All results below come from a machine-learned surrogate that estimates what the named method would give; none is a calculation or measurement. Some random noise has been added.

According to surrogate r2SCAN, the impurity-modified work of separation for a layer of V(110) on a substrate of rhombohedral perovskite-type LaAlO3(11-20) with 8.7 Ti atoms per square nanometre sandwiched between them (remark: not checked against measurements) equals about 2.0 J/m2.
In surrogate HSE06, the neutral complex binding energy associated with a single Si vacancy next to Re at a site normally held by Si in SiO2 (P3221) is 4.4 eV.
For the defect in Si (Fd-3m) made by adding one S atom in an interstitial position to a monovacancy with one Al substituted in its first shell (remark: all defects neutral), the surrogate HSE06 interstitial-to-cluster binding energy is 5.12 eV.
The relaxed work of separation for the NiAl(110)/Si-ended CoSi(111) (FeSi structure) interface after the addition of 7.5 O atoms per square nanometre (remark: not checked against measurements), according to surrogate r2SCAN, is 1.0 J/m2.
We consider a single S interstitial at an interface site in the NiGa (CsCl type)/SiGe(110) stack (remark: an idealized interface), for which the surrogate r2SCAN dopant segregation energy (positive if the dopant prefers the semiconductor interior to every interface site) is about -2.1 eV.
Note on the Bi-on-Cd substitution in the first coordination shell of an extra O atom between lattice sites in zinc-blende CdTe (remark: all defects neutral): binding energy with surrogate HSE06 is about 1.8 eV.
In this work, the work of separation after relaxation for the CuZn(110)/ζ-Fe2N-type Mo2C(111) boundary decorated with 1/4 ML of F (remark: not checked against measurements) at the surrogate r2SCAN level is about 1.01 J/m2.
Method: surrogate r2SCAN; property: dopant segregation energy (positive if the dopant prefers the semiconductor interior to every interface site); structure: the RhSi (FeSi type)/Ge(001) heterointerface hosting an interstitial Ti atom (remark: an idealized interface); value: about -2.51 eV.
Note on an interstitial Cl atom at the junction of amorphous SiO1.22N0.52 and SiGe(001) (remark: an idealized interface; a learned potential made the glass): best-site segregation energy (interface minus semiconductor interior) with surrogate r2SCAN is -3.2 eV.
Question: For interstitial Cu as a nearest neighbour of a single Si atom replacing As in BAs, what is the pair binding energy (neutral charge states, negative if unbound) in surrogate HSE06? Answer: about 2.30 eV.
Here the neutral-interstitial binding energy for the N_i defect attached to a cluster of two Sn substituted next to a vacancy in Ge is given by surrogate HSE06 as about 3.4 eV.
